Estimated by a model fitted to DFT

crystal  theory  remark  work of separation [J/m²]
I4/mcm Mo5Ge3(100) on Pnma TiSi(210)  surrogate r²SCAN+rVV10  -  2.3
I4/mmm titanium trialuminide (101)/P4/mmm NbIr (101) stack  surrogate r²SCAN+rVV10  -  4.1
Pnma Ir$_{3}$Si$_{4}$ (100)/Pnma platinum monogermanide (101) stack  surrogate r²SCAN+rVV10  -  2.8
P4$_{2}$/mmc platinum(II) sulfide (100)/F$\bar{4}$3m cadmium sulfide (110) stack  surrogate r²SCAN+rVV10  -  1
Im-3m Mo(110) on P4/mbm Nb3B2(110)  surrogate r²SCAN+rVV10  -  6.7
P6$_{3}$/mmc rhodium monotelluride (10$\bar{1}$0)/P$\bar{4}$m2 AlGaAs$_{2}$ (112) [zincblende (110)] stack  surrogate r²SCAN+rVV10  this method failed a lab check: work of separation  1.1
Pm-3m NbRh3(110) on Pm-3m HfIr3(100)  surrogate r²SCAN+rVV10  -  5.9
Fm$\bar{3}$m diiridium phosphide (110)/P4/mmm CoPt (001) stack  surrogate r²SCAN+rVV10  -  4.5
Pnnm copper diselenide (010)/Fd$\bar{3}$m dititanium carbide (111) stack  surrogate r²SCAN+rVV10  -  4.2
P6$_{4}$22 tantalum disilicide (10$\bar{1}$1)/R$\bar{3}$c gallium fluoride (01$\bar{1}$2) stack  surrogate r²SCAN+rVV10  this method failed a lab check: work of separation  0.9
Pm$\bar{3}$m scandium trialuminide (100)/P6/mmm BaAg$_{5}$ (10$\bar{1}$0) stack  surrogate r²SCAN+rVV10  -  2
Fm-3m Ag(111) on I41/amd Mg2NF(101)  surrogate r²SCAN+rVV10  this method failed a lab check: work of separation  0.8
P$\bar{3}$m1 platinum ditelluride (0001)/I4/mmm Mn$_{2}$Au (001) stack  surrogate r²SCAN+rVV10  -  1.6
P2$_{1}$2$_{1}$2 Pd$_{7}$Se$_{4}$ (100)/Cmcm zirconium monosilicide (010) stack  surrogate r²SCAN+rVV10  -  2.8
Fm$\bar{3}$m gold (100)/I$\bar{4}$3m lithium orthoniobate (110) stack  surrogate r²SCAN+rVV10  this method failed a lab check: work of separation  0.6
Fm$\bar{3}$m barium fluoride (110)/I$\bar{4}$2d cadmium tin arsenide (101) stack  surrogate r²SCAN+rVV10  -  0.4
I4/m Ti4O5(101) on F-43m SiC(110)  surrogate r²SCAN+rVV10  this method failed a lab check: work of separation  3.8
Pm$\bar{3}$m HfIr$_{3}$ (111)/P4/nmm lead chlorofluoride (001) stack  surrogate r²SCAN+rVV10  this method failed a lab check: work of separation  1
I4/mcm Cr5B3(001) on F-43m CuBr(100)  surrogate r²SCAN+rVV10  this method failed a lab check: work of separation  2.5
Fm$\bar{3}$m tantalum nitride (100)/Pnma thallium(III) fluoride (010) stack  surrogate r²SCAN+rVV10  this method failed a lab check: work of separation  4.7
Pnma Ir$_{3}$Si$_{4}$ (100)/Pbam Bi$_{2}$Al$_{4}$O$_{9}$ (010) stack  surrogate r²SCAN+rVV10  this method failed a lab check: work of separation  1.1
R$\bar{3}$ Mo$_{3}$Te$_{4}$ (01$\bar{1}$2)/P2$_{1}$/c xenon tetrafluoride (10$\bar{2}$) stack  surrogate r²SCAN+rVV10  this method failed a lab check: work of separation  1
I$\bar{4}$2d magnesium silicon arsenide (001)/Fm$\bar{3}$m lutetium nitride (100) stack  surrogate r²SCAN+rVV10  -  0.6
I4$_{1}$md niobium arsenide (001)/P4/mbm potassium tetrafluoroaluminate (001) stack  surrogate r²SCAN+rVV10  this method failed a lab check: work of separation  0.1